Rough figures, taken from calculations and perturbed at random

Within approximate HSE06, a vacancy of O next to a vacancy of O in monoclinic HfO2 (P21/c) is found to have a +2/+1 level below the conduction band minimum of 2.09 eV.

Within approximate HSE06, the Cd_Ga-Cd_Ga complex in zinc-blende GaP is found to have a transition level below conduction band (-1/-2) of 1.68 eV.